Rough figures, taken from calculations and perturbed at random

compound & space group & case & functional & remark & result \\
\hline
monoclinic ZrO2 & - & Ga on the Zr sublattice with the V_O defect as its nearest neighbour & approximate HSE06 & - & energy of the -1/-2 transition above the valence band top 5.51 eV \\
HfZrO4 & Pc & first-neighbour pair formed by the Ti_Hf substitutional defect and La occupying one Hf site, an ordered alloy & approximate HSE06 & - & thermodynamic 0/-1 level above the valence band 0.55 eV \\
ferroelectric orthorhombic HfO2 & - & one H atom in an interstitial position in the first coordination shell of one H atom in an interstitial position & approximate HSE06 & - & location of ε(0/-2) above the valence band edge 3.29 eV \\
α-Al2O3 & - & nearest-neighbour configuration of Y at a site normally held by Al and C substituting for O & approximate HSE06 & the host may rearrange around C_O–Y_Al(+2) & +2/+1 ionization level above the VBM 3.09 eV \\
2H-AlN & - & Y_Al-Y_Al complex & approximate HSE06 & - & +1/0 level relative to the VBM 0.14 eV \\
anatase TiO2 & - & Mg on Ti's site next to interstitial H & approximate HSE06 & the host may rearrange around Mg_Ti–H_i(+2); the host may rearrange around Mg_Ti–H_i(+1) & transition level above valence band (+2/+1) 0.17 eV \\
4H-SiC & - & F interstitial as a nearest neighbour of F substituting for C & approximate HSE06 & - & (+2/+1) level measured from the valence band maximum 2.02 eV \\
rutile GeO2 & - & vacant germanium site paired with a vacant oxygen site & approximate HSE06 & the host may rearrange around v_Ge–v_O(+1); v_Ge–v_O can rearrange into a lower defect & +1/-1 ionization level above the VBM 0.98 eV \\